# Approximate values from a learned model for known or invented materials

YVO3 (R-3) by ML-r²SCAN+rVV10 -> Tr(κL)/3 of the isotopically pure material at 300 K (BTE, r2SCAN functional) 7.9 W/m-K
monocalcium gallate (CaGa2O4) (Ama2), calculated at 300 K by ML-r²SCAN -> lattice thermal conductivity κ_pure of isotopically pure material 2.19 W/m-K
CdBe4Se5 (I-4), temperature: 300 by ML-r²SCAN+rVV10 -> Tr(κL)/3 of the isotopically pure material at 300 K (BTE, r2SCAN functional) 14.1 W/m-K
Ba2AsBr (R-3m) by ML-r²SCAN+rVV10 -> Tr(κL)/3 of the isotopically pure material at 300 K (BTE, r2SCAN functional) 1.96 W/m-K
AgMg2GaS4 (Cm) by ML-r²SCAN -> Tr(κL)/3 of the isotopically pure material at 300 K (BTE, r2SCAN functional) 2.00 W/m-K
LaZrTa6Ag3O20 (P1), calculated at 300 K by ML-r²SCAN -> lattice thermal conductivity κ_pure of isotopically pure material 1.89 W/m-K
Ba3Ge2P4 (P2_1/c), calculated at 300 K by ML-r²SCAN+rVV10 -> lattice thermal conductivity κ_pure of isotopically pure material 2.65 W/m-K
La2CoCrO6 (P2_1/c), calculated at 300 K by ML-r²SCAN+U -> lattice thermal conductivity κ_pure of isotopically pure material 5.7 W/m-K
HgCd2ZnSe4 (P-42m), temperature: 300 by ML-r²SCAN+rVV10 -> Tr(κL)/3 of the isotopically pure material at 300 K (BTE, r2SCAN functional) 1.33 W/m-K
Ca2Bi2O5 (P21/c), at 300 K by ML-r²SCAN -> lattice thermal conductivity κ_pure of isotopically pure material 1.88 W/m-K
Ge(SO3)2 (P2_1/c), calculated at 300 K by ML-r²SCAN -> lattice thermal conductivity κ_pure of isotopically pure material 7.9 W/m-K
MgTi13Sb2O33 (Immm) by ML-r²SCAN -> Tr(κL)/3 of the isotopically pure material at 300 K (BTE, r2SCAN functional) 4.1 W/m-K
GaHF4 (P21/c), at 300 K by ML-r²SCAN+rVV10 -> lattice thermal conductivity κ_pure of isotopically pure material 3.9 W/m-K
YAlWO6 (P-31c), temperature: 300 by ML-r²SCAN+D4 -> Tr(κL)/3 of the isotopically pure material at 300 K (BTE, r2SCAN functional) 6.6 W/m-K
Ba5As3F (Pna2_1), calculated at 300 K by ML-r²SCAN+rVV10 -> lattice thermal conductivity κ_pure of isotopically pure material 0.62 W/m-K
K2Pt3HfTe2S4 (C2/m), temperature: 300 by ML-r²SCAN+rVV10 -> Tr(κL)/3 of the isotopically pure material at 300 K (BTE, r2SCAN functional) 1.44 W/m-K
ReTcTe4 (P-1), at 300 K by ML-r²SCAN+rVV10 -> lattice thermal conductivity κ_pure of isotopically pure material 8.2 W/m-K
HgBaTe2 (I-42d) by ML-r²SCAN -> Tr(κL)/3 of the isotopically pure material at 300 K (BTE, r2SCAN functional) 0.294 W/m-K
Na3Li2Be4Ag3F16 (P-1), at 300 K by ML-r²SCAN -> lattice thermal conductivity κ_pure of isotopically pure material 0.85 W/m-K
Sc3TmO6 (R-3), temperature: 300 by ML-r²SCAN -> Tr(κL)/3 of the isotopically pure material at 300 K (BTE, r2SCAN functional) 10.4 W/m-K
aluminium triiodide (AlI3) (R-3), calculated at 300 K by ML-r²SCAN+rVV10 -> lattice thermal conductivity κ_pure of isotopically pure material 1.25 W/m-K
CuCoF3 (Pmma), calculated at 300 K by ML-r²SCAN+U -> lattice thermal conductivity κ_pure of isotopically pure material 2.45 W/m-K
LiBiSeS (Cc), calculated at 300 K by ML-r²SCAN -> lattice thermal conductivity κ_pure of isotopically pure material 1.26 W/m-K
CaInGaO4 (P21), at 300 K by ML-r²SCAN -> lattice thermal conductivity κ_pure of isotopically pure material 4.4 W/m-K